Surrogate-model predictions

According to estimated r2SCAN+rVV10, a film of tetragonal TiAl (001) on hexagonal WC (112̄0) has an interfacial work of separation of 5.71 J/m^2.

According to estimated r2SCAN+rVV10, a film of hexagonal Dy (101̄1) on cubic CaTe (100) (remark: this method failed a lab check: work of separation) has an interfacial work of separation of 0.93 J/m^2.

According to estimated r2SCAN+rVV10, a film of orthorhombic BaPd (010) on cubic NbC (100) has an interfacial work of separation of 1.03 J/m^2.

At the estimated r2SCAN+rVV10 level, a film of rhombohedral Ni₃C (011̄2) on β-TeO₃ (101̄1) (remark: this method failed a lab check: work of separation) shows an interfacial work of separation of 3.78 J/m^2.

At the estimated r2SCAN+rVV10 level, a film of face-centered cubic Pb (110) on NaCl-type InTe (111) shows an interfacial work of separation of 0.75 J/m^2.

According to estimated r2SCAN+rVV10, Fd-3m SrPd2(111) on P-3m1 MgBr2(0001) (remark: this method failed a lab check: work of separation) has an interfacial work of separation of 0.47 J/m^2.

According to estimated r2SCAN+rVV10, a film of tetragonal Ti₅Te₄ (100) on cubic CdS (110) (remark: this method failed a lab check: work of separation) has an interfacial work of separation of 0.3 J/m^2.

At the estimated r2SCAN+rVV10 level, Immm Nb3B4(101) on Pnnm RuSb2(010) (remark: this method failed a lab check: work of separation) shows an interfacial work of separation of 2.35 J/m^2.

At the estimated r2SCAN+rVV10 level, a film of cubic Si (110) on cubic SrTiO₃ (110) shows an interfacial work of separation of 1.74 J/m^2.

At the estimated r2SCAN+rVV10 level, a film of δ-TaNi₃ (100) on monoclinic Pd₅B₂ (100) shows an interfacial work of separation of 3.68 J/m^2.

According to estimated r2SCAN+rVV10, a film of cubic InP (110) on rhombohedral KYS₂ (0001) has an interfacial work of separation of 0.21 J/m^2.

At the estimated r2SCAN+rVV10 level, a film of 3C-Ag (111) on hexagonal MgTe (112̄0) (remark: this method failed a lab check: work of separation) shows an interfacial work of separation of 0.71 J/m^2.

At the estimated r2SCAN+rVV10 level, a film of TiSi₂ (010) [Fddd] on cubic LaPt₂ (111) shows an interfacial work of separation of 3.03 J/m^2.

According to estimated r2SCAN+rVV10, the Ag (001)/Si-terminated Mo₅Si₃ (110) (W5Si3 structure) interface (remark: this method has passed no lab check, and failed one on pairs that react) has an interfacial work of separation of 2.01 J/m^2.

At the estimated r2SCAN+rVV10 level, a film of cubic Nb₃Ge (100) on hexagonal CdSe (112̄0) (remark: this method failed a lab check: work of separation) shows an interfacial work of separation of 2.03 J/m^2.

According to estimated r2SCAN+rVV10, a film of cubic TaC (100) on hexagonal Re (0001) has an interfacial work of separation of 3.64 J/m^2.

At the estimated r2SCAN+rVV10 level, a film of C11b TaNi₂ (110) on CrB-type TaB (010) shows an interfacial work of separation of 5.55 J/m^2.

At the estimated r2SCAN+rVV10 level, a film of orthorhombic BaI₂ (100) on cubic ZrO₂ (110) shows an interfacial work of separation of 0.43 J/m^2.

At the estimated r2SCAN+rVV10 level, I4/mcm Mo5Ge3(100) on P21/m TiS3(10-1) (remark: this method failed a lab check: work of separation) shows an interfacial work of separation of 1.63 J/m^2.

According to estimated r2SCAN+rVV10, a film of orthorhombic SrSn (010) on hexagonal SrPd₅ (112̄1) has an interfacial work of separation of 2.18 J/m^2.

At the estimated r2SCAN+rVV10 level, a film of orthorhombic MoP₂ (010) on cubic antiperovskite Na₃OCl (110) (remark: this method failed a lab check: work of separation) shows an interfacial work of separation of 0.52 J/m^2.

According to estimated r2SCAN+rVV10, a film of rhombohedral SrCN₂ (011̄2) on orthorhombic Ge₂ON₂ (110) has an interfacial work of separation of 1.2 J/m^2.

At the estimated r2SCAN+rVV10 level, a film of rhombohedral KLaO₂ (101̄4) on rhombohedral GeTe (112̄0) shows an interfacial work of separation of 0.48 J/m^2.

At the estimated r2SCAN+rVV10 level, a film of orthorhombic Na₃AgO₂ (110) on tetragonal AgAlSe₂ (101) shows an interfacial work of separation of 2.05 J/m^2.